Approximate values from a learned model for possibly hypothetical materials.

Calculations on orthorhombic In2RhY (Cmcm) with ML-r²SCAN yield a shear modulus of 30.9 GPa.